According to ML-r2SCAN, Li dissolved in Ag at 400 K has a free energy of segregation to grain boundaries of -0.10 eV.

According to ML-r2SCAN+rVV10, Ga3UNd2PSe8 (C2221, orthorhombic) has a hole mass of 3.9 m_e.

According to ML-r2SCAN+rVV10, Sc2O2(SeO3) (P-1) (remark: without LO-TO splitting) has a highest zone-center phonon of 873 cm-1.

At the ML-r2SCAN+rVV10 level, RuAsTe (P21/c) shows a mean lattice thermal conductivity with one isotope of each element at 300 K by the Boltzmann equation in r2SCAN of 24.3 W/(m K).

At the ML-r2SCAN+rVV10 level, cubic BaTe(100) deposited on hexagonal MoTe2(0001), coincidence cell 2 (remark: this method failed a lab check) shows a work of separation of 0.32 J/m².

At the ML-HSE06 level, Mn3BeBa8Ge8O4S24 (I-4, tetragonal) shows a predicted band gap of 3.38 eV.

According to ML-r2SCAN with HSE06 band edges, the Ge(111)–PdSn3 interface (remark: this method failed a lab check) has an electron barrier of 0.68 eV.

According to ML-r2SCAN+rVV10 with HSE06 band edges, monolayer WS2 on Y(0001) (remark: this method failed a lab check) has an electron barrier of 0.57 eV.

According to ML-r2SCAN+U, Ni2CoO5B ludwigite has a predicted band gap of 1.83 eV.

According to ML-r2SCAN, the (0 1 0) Al2PtCe surface (Cmcm, orthorhombic) has a surface energy of 1.25 J/m2.

At the ML-r2SCAN level, non-crystalline Ge–Si–Sb–Te (17 at.% Ge, 3 at.% Si, 9 at.% Sb and 71 at.% Te) (remark: a learned potential made the glass) shows a static dielectric constant of 29.6.

According to ML-r2SCAN+rVV10, non-crystalline Si0.49Al0.21Y0.19La0.11Ox (remark: a learned potential made the glass) has a formation energy of -3.30 eV/atom.

According to an ML model of a dielectric-dependent hybrid + SOC, β-AlxIn1−xGaO3 (x = 0.75)/β-(AlxIn1−x)2O3 (x = 0.75), (010) orientation, at the in-plane lattice constant of β-Al1.25In0.5Ga0.25O3 (remark: this method failed a lab check) has a hole barrier from the first layer into the second of 0.28 eV.

At the ML-r2SCAN+rVV10 with HSE06 band edges level, a film of bcc V(100) on tetragonal Ba2SnO4(001) (remark: this method failed a lab check) shows an electron barrier of 0.18 eV.

At the ML-r2SCAN+rVV10 level, the (110) surface of Zn3MoN4 (Pmn21) shows a surface energy of 1.16 J/m2.

At the ML-r2SCAN+U and HSE06 level, Ni2FeAl6GdO14 (Ima2, orthorhombic) shows an electronic permittivity of 3.58.

According to ML-r2SCAN, MgSmCsSe3 (Cmcm, orthorhombic) has a static dielectric constant of 10.6.

According to ML-r2SCAN, Mg5Sn5Te4Pd10 (P4/mmm, tetragonal) has a formation energy of -0.59 eV/atom.

At the ML-r2SCAN level, the (1 0 0) Sn5Sc4Si2 surface (P2/m, monoclinic) shows a work function of 4.39 eV.

At the ML-r2SCAN level, a Co3Ir/a-HfSiO4 gate stack (remark: a learned potential made the glass) shows a unrelaxed work of separation of 1.23 J/m².

According to ML-r2SCAN, a neutral O-site vacancy in MoCa2BaO6 (P-1, triclinic) (O-rich) has a formation energy of 4.64 eV.

According to ML-r2SCAN, Na2Al(SeO4)2·2H2O (P-1) has a static dielectric constant of 6.9.

According to ML-r2SCAN, TaSr2K3S6 (C2/m, monoclinic) has a hole mass of 1.55 m_e.

According to ML-r2SCAN, Sn2Na2CsCl7 (Fmm2, orthorhombic) has a shear modulus of 6.6 GPa.

At the ML-r2SCAN+rVV10 level, non-crystalline Ga–As–Te (13 at.% Ga, 40 at.% As and 47 at.% Te) (remark: a learned potential made the glass) shows a Young's modulus of 23.1 GPa.

At the ML-r2SCAN+rVV10 with HSE06 band edges level, the trigonal MgI2(01-11)/tetragonal BaTiO3(100) heterojunction shows a valence offset (film less substrate) of 2.02 eV.

According to ML-r2SCAN+rVV10 with HSE06 band edges, a Sr-site vacancy in Cd2SrSb2 (Pnma, orthorhombic) (in the growth that favours it most) (remark: further charges may be stable) has a formation energy with Fermi level in mid gap of 0.25 eV.

At the ML-r2SCAN level, the (1 0 0) Sc2PbO4 surface (Pnma, orthorhombic) shows an ionization potential of 4.95 eV.

At the ML-r2SCAN level, SiO2/HfO2 (amorphous, oxide dipole layer with Sn/Zr = 50/50) (remark: a learned potential made the glass; this method failed a lab check; the HfO2 is largely crystalline) shows a threshold shift of -0.101 V.

At the ML-r2SCAN with hybrid band edges level, the a-B0.8Ba0.2O1.4/InAlAs2 interface (remark: a learned potential made the glass; this method failed a lab check) shows an electron barrier of 2.74 eV.

At the ML-r2SCAN+rVV10 level, Ba12Sn2P12Se (P-43n) shows an electron effective mass of 2.36 m_e.

According to ML-r2SCAN, SmYGeO5 (P21/c, monoclinic) (remark: 4f levels left out) has a predicted band gap of 4.44 eV.